Surrogate-model predictions

formula & functional & remark & result \\
\hline
K(110) on V2C(111) (ζ-Fe2N structure) & ML-r2SCAN+rVV10 & this method has passed no lab check, and failed one on pairs that react & separation work 0.96 J m-2 \\
P-3m1 CaI2(0001) on I4/mmm Ca4As2O(001) & ML-r2SCAN+rVV10 & - & ideal work of separation (W_sep) 0.19 J m-2 \\
P63/mmc Pm(0001) on P21/c Ba2TiO4(001) & ML-r2SCAN+rVV10 & this method failed a lab check: work of separation & ideal work of separation (W_sep) 1.12 J m-2 \\
C15 NdMg₂(110)/hexagonal MoC(10-10) interface & ML-r2SCAN+rVV10 & - & ideal work of separation (W_sep) 3.41 J m-2 \\
tetragonal YSi₂(103)/tetragonal TiSb₂(110) interface & ML-r2SCAN+rVV10 & - & ideal work of separation (W_sep) 1.64 J m-2 \\
A-type Nd₂O₃(0001)/orthorhombic Ca₃SiO(110) interface & ML-r2SCAN+rVV10 & - & ideal work of separation (W_sep) 0.98 J m-2 \\
1T-PdTe₂(0001)/hexagonal Ni₃N(0001) interface & ML-r2SCAN+rVV10 & - & ideal work of separation (W_sep) 2.36 J m-2 \\
PbFCl-type NdOCl(001)/hexagonal Al₅C₃N(0001) interface & ML-r2SCAN+rVV10 & - & ideal work of separation (W_sep) 0.29 J m-2 \\